crystal, symmetry, functional, shear modulus [GPa]
Mg3Ag7Hg2, #12, ML-r2SCAN meta-GGA, 22.6
TiPd5Ag2, #139, ML-r2SCAN meta-GGA, 58
Y3VNi4Rh6, #160, ML-r2SCAN meta-GGA, 66
Rh4NO4, #121, ML-r2SCAN meta-GGA, 84